# Values estimated by a neural network for possibly hypothetical materials

According to ML-r²SCAN with HSE06 band edges, an iodine dopant on a sulfur site (I_S) in tetragonal platinum(II) sulfide (in the growth that favours it most) (remark: further charges may be stable) has a ΔHf (EF = E_VBM + Eg/2) of 2.27 eV. According to ML-r²SCAN with HSE06 band edges, a zirconium-on-titanium antisite defect (Zr_Ti) in Ca₃TiZr₂N₆ in C2/m, No. 12 (in the growth that favours it most) (remark: further charges may be stable) has a ΔHf (EF = E_VBM + Eg/2) of -0.13 eV. At the ML-r²SCAN+rVV10 with HSE06 band edges level, a sulfur-on-zinc antisite defect (S_Zn) in Mg₄MnAl₄Zn₃Te₆S₈ in R-3m, No. 166 (in the growth that favours it most) (remark: further charges may be stable) shows a ΔHf (EF = E_VBM + Eg/2) of 2.28 eV. At the ML-r²SCAN with HSE06 band edges level, a terbium dopant on a barium site (Tb_Ba) in Ba₃Al₂As₄ in C2/c, No. 15 (in the growth that favours it most) (remark: further charges may be stable) shows a ΔHf (EF = E_VBM + Eg/2) of 0.91 eV. At the ML-r²SCAN with HSE06 band edges level, Se on Si's site in Li2BeSiSe4 in I-4 (in the growth that favours it most) (remark: further charges may be stable) shows a ΔHf (EF = E_VBM + Eg/2) of 1.81 eV. According to ML-r²SCAN with HSE06 band edges, a scandium dopant on a lithium site (Sc_Li) in Li₂CaSi₇C₄ in P3m1, No. 156 (in the growth that favours it most) (remark: further charges may be stable) has a ΔHf (EF = E_VBM + Eg/2) of 1.82 eV. According to an ML model of the study of a defect (r²SCAN, against HSE06's band edges), a nitrogen dopant on an oxygen site (N_O) in ScNbO₄ (scandium niobate) in P2/c, No. 13 (remark: further charges may be stable) has an E_form (mid-gap Fermi level, growth conditions favoring the defect) of 2.09 eV. According to ML-r²SCAN with HSE06 band edges, a magnesium-on-zinc antisite defect (Mg_Zn) in ordered Mg₀.₁₂₅Zn₀.₈₇₅O in P3m1, No. 156 (in the growth that favours it most) (remark: further charges may be stable) has a ΔHf (EF = E_VBM + Eg/2) of 0.08 eV. According to an ML model of the study of a defect (r²SCAN, against HSE06's band edges), Se on Ta's site in LuTaO4 in P2/c (remark: further charges may be stable) has an E_form (mid-gap Fermi level, growth conditions favoring the defect) of 2.14 eV. According to ML-r²SCAN+rVV10 with HSE06 band edges, a sulfur vacancy (V_S) in COSCl₂ in P2₁/c, No. 14 (in the growth that favours it most) (remark: further charges may be stable) has a ΔHf (EF = E_VBM + Eg/2) of 0.67 eV. At the ML-r²SCAN+rVV10 with HSE06 band edges level, a tellurium-on-sulfur antisite defect (Te_S) in Sr₆TeS₅ in C2/m, No. 12 (in the growth that favours it most) (remark: further charges may be stable) shows a ΔHf (EF = E_VBM + Eg/2) of 0.24 eV. According to an ML model of the study of a defect (r²SCAN, against HSE06's band edges), a copper dopant on a hydrogen site (Cu_H) in C₈H₈CdN₄S₂ in C2/c, No. 15 (remark: further charges may be stable) has an E_form (mid-gap Fermi level, growth conditions favoring the defect) of 1.82 eV. At the ML-r²SCAN with HSE06 band edges level, Y on Sc's site in YSc2N3 in P-3m1 (in the growth that favours it most) (remark: further charges may be stable) shows a ΔHf (EF = E_VBM + Eg/2) of 0.17 eV. According to ML-r²SCAN with HSE06 band edges, interstitial chlorine (Clᵢ) in LuOCl (lutetium oxychloride) in P4/nmm, No. 129 (in the growth that favours it most) (remark: further charges may be stable) has a ΔHf (EF = E_VBM + Eg/2) of 3.06 eV. At the ML model of the study of a defect (r²SCAN+rVV10, against HSE06's band edges) level, a hydrogen interstitial defect (Hᵢ) in Zn₄P₆N₁₂S in I-43m, No. 217 (remark: further charges may be stable) shows an E_form (mid-gap Fermi level, growth conditions favoring the defect) of 1.88 eV. According to ML-r²SCAN+rVV10 with HSE06 band edges, a fluorine dopant on an oxygen site (F_O) in Sr₄As₂O in I4/mmm, No. 139 (in the growth that favours it most) (remark: further charges may be stable) has a ΔHf (EF = E_VBM + Eg/2) of -0.29 eV. According to ML-r²SCAN+rVV10 with HSE06 band edges, a fluorine dopant on a selenium site (F_Se) in LiInSe₂ (lithium indium diselenide) in Pna2₁, No. 33 (in the growth that favours it most) (remark: further charges may be stable) has a ΔHf (EF = E_VBM + Eg/2) of 1.53 eV. At the ML-r²SCAN with HSE06 band edges level, F on O's site in BaGe(PO4)2 in C2/m (in the growth that favours it most) (remark: further charges may be stable) shows a ΔHf (EF = E_VBM + Eg/2) of 0.77 eV. According to ML-r²SCAN with HSE06 band edges, Rh on Bi's site in K3Rb8Na2Sn3Bi4As3 in P-6m2 (in the growth that favours it most) (remark: further charges may be stable) has a ΔHf (EF = E_VBM + Eg/2) of 2.09 eV. At the ML model of the study of a defect (r²SCAN, against HSE06's band edges) level, a beryllium interstitial defect (Beᵢ) in SrHf₄N₆ in Amm2, No. 38 (remark: further charges may be stable) shows an E_form (mid-gap Fermi level, growth conditions favoring the defect) of 0.02 eV. According to an ML model of the study of a defect (r²SCAN+rVV10, against HSE06's band edges), a hydrogen interstitial defect (Hᵢ) in Ag₂HgSnTeSe₃ in P1, No. 1 (remark: further charges may be stable) has an E_form (mid-gap Fermi level, growth conditions favoring the defect) of 1.04 eV. According to an ML model of the study of a defect (r²SCAN, against HSE06's band edges, with one trapped carrier's self-interaction removed), a magnesium interstitial defect (Mgᵢ) in CdBe₂Se₃ in Fdd2, No. 43 (remark: further charges may be stable) has an E_form (mid-gap Fermi level, growth conditions favoring the defect) of 2.80 eV. According to ML-r²SCAN+rVV10 with HSE06 band edges, a ruthenium interstitial defect (Ruᵢ) in Ca₂Mg₃Cd₁₂Hg₈Se₂₅ in R3m, No. 160 (in the growth that favours it most) (remark: further charges may be stable) has a ΔHf (EF = E_VBM + Eg/2) of 2.51 eV. At the ML model of the study of a defect (r²SCAN, against HSE06's band edges) level, an oxygen vacancy (V_O) in ZnSiO₃ (zinc metasilicate) in R3m, No. 160 (remark: further charges may be stable) shows an E_form (mid-gap Fermi level, growth conditions favoring the defect) of 1.06 eV.